Surrogate-model predictions

crystal; symmetry; system; functional; remark; result
monoclinic hafnia; No. 14; Si_Hf-Beᵢ pair; surrogate HSE06; shallow levels aren't counted; charge-state transition level (+2/0) under the CBM 1.77 eV
aluminum nitride; -; Niᵢ-Niᵢ pair; surrogate HSE06; shallow levels aren't counted; charge-state transition level (+2/+1) under the CBM 3.62 eV
monoclinic ZrO2; P21/c; Li on Zr's site next to Nb on Zr's site; surrogate HSE06; shallow levels aren't counted; charge-state transition level (+2/+1) under the CBM 4.63 eV
beta-silicon nitride; -; I_N-Nb_Si pair; estimated HSE06; shallow levels aren't counted; charge-state transition level (+2/+1) under the CBM 3.36 eV
sinoite (disilicon dinitride oxide); -; Ag_Si-Na_Si pair; ML-predicted HSE06; shallow levels aren't counted; charge-state transition level (-5/-6) under the CBM 2.31 eV
2H-WSe2; P63/mmc; Al on W's site next to interstitial K; estimated HSE06; shallow levels aren't counted; charge-state transition level (-1/-2) under the CBM 0.83 eV
ordered Hf₀.₅Zr₀.₅O₂; No. 7; Ca_Zr-Beᵢ pair, long-range-ordered alloy; surrogate HSE06; shallow levels aren't counted; charge-state transition level (+2/0) under the CBM 4.77 eV
silicon; -; defect pair of carbon at a substitutional site and an interstitial vanadium atom; ML-estimated HSE06; shallow levels aren't counted; charge-state transition level (+2/+1) under the CBM 0.82 eV
cassiterite (tin dioxide); -; Br_O-S_O pair; estimated HSE06; shallow levels aren't counted; charge-state transition level (+3/+1) under the CBM 1.76 eV
hexagonal lanthana; No. 164; Nb_La-Cᵢ pair; ML-predicted HSE06; shallow levels aren't counted; charge-state transition level (+6/+4) under the CBM 2.86 eV
zinc-blende SiGe; F-43m; interstitial Co next to interstitial Cr, an ordered alloy; surrogate HSE06; shallow levels aren't counted; charge-state transition level (+2/+1) under the CBM 0.78 eV
θ-aluminum oxide; -; Fe_Al-Sr_Al pair; ML-predicted HSE06; shallow levels aren't counted; charge-state transition level (+1/0) under the CBM 5.79 eV
fluorite cerium dioxide; -; Coᵢ-Mnᵢ pair; ML-predicted HSE06; shallow levels aren't counted; charge-state transition level (+8/+7) under the CBM 3.02 eV
zinc-blende GaSb; F-43m; F on Sb's site next to Zr on Ga's site; estimated HSE06; shallow levels aren't counted; charge-state transition level (+1/-1) under the CBM 0.37 eV
α-quartz SiO2; P3221; Be on Si's site next to Mg on Si's site; ML-HSE06; shallow levels aren't counted; charge-state transition level (-2/-3) under the CBM 3.11 eV
zirconium silicate; No. 141; Al_Si-Sc_Zr pair; estimated HSE06; shallow levels aren't counted; charge-state transition level (+1/0) under the CBM 6.2 eV